These calculated values have been blurred a little, so none is exact.

If you need the transition level above valence band (0/-2) for a N_O-N_O pair in theta-alumina, approximate r²SCAN gives 3.04 eV.
Approximate r²SCAN predicts the transition level above valence band (+1/0) for N on Ge's site next to interstitial O in diamond-cubic Ge (Fd-3m) to be -0.46 eV.
Approximate r²SCAN | a C_S-Cl_S pair in 2H-molybdenum disulfide (P6_3/mmc) | transition level above valence band (0/-1) | about -0.05 eV
Checked the approximate r²SCAN transition level above valence band (+3/+2) for a B_Si-N_O pair in α-quartz silica (P3_221) (remark: B_Si–N_O(+3) may not be converged; B_Si–N_O(+2) has rearranged away from the named sites; the host may rearrange around B_Si–N_O(+2); the host may rearrange around B_Si–N_O(+3)) and got about -0.46 eV.
The predicted transition level above valence band (0/-2) for a C_B-v_N pair in boron nitride (F-43m) (remark: C_B–v_N(-2) can rearrange into a lower defect; the host may rearrange around C_B–v_N(-2); C_B–v_N can rearrange into a lower defect), using approximate HSE, is about 4.11 eV.
Within approximate r²SCAN, the transition level above valence band (+3/+2) for a N_O-N_O pair in hafnium silicate (I4_1/amd) (remark: the host may rearrange around N_O–N_O(+3)) comes to 1.34 eV.
Our approximate PBE0 estimate of the transition level above valence band (+5/+3) for a N_O-v_Mg pair in rock-salt magnesium oxide (remark: N_O–v_Mg(+5) may not be converged; N_O–v_Mg(+3) can rearrange into a lower defect; N_O–v_Mg can rearrange into a lower defect) is about 0.42 eV.
